HfPt3 in contact with 6H-SiC(000-1) | ML-r²SCAN | interface energy per unit area 1.41 J/m^2
Hf3Rh4Al in P4/mmm | ML-r²SCAN | room-temperature resistivity 30.2 uOhm cm
LaNiAg in Imma, (100) surface | ML-r²SCAN | work function φ 3.10 eV
Al2SiSe in I-42d, (Si_Se + Se_Si) defect complex, charge: 0 | ML-r²SCAN+rVV10 | ΔE for site exchange of a nearby atom pair 0.73 eV
AgAs2 in P2_1/c | ML-HSE06 | optical dielectric constant 13.9
LaTaO4 in P21/c, W on Ta's site | an ML model of the study of a defect (r²SCAN, against HSE06's band edges) (remark: further charges may be stable) | formation energy of the defect with the Fermi level at mid-gap, under growth conditions that favour it -0.54 eV
Zn3AgBPd3F16 in Pnma | ML-r²SCAN | optical dielectric constant 2.89
SrCuScO3 in P6_3/mcm, for T = 300 K | ML-r²SCAN | isotopically pure lattice thermal conductivity 9.3 W/m·K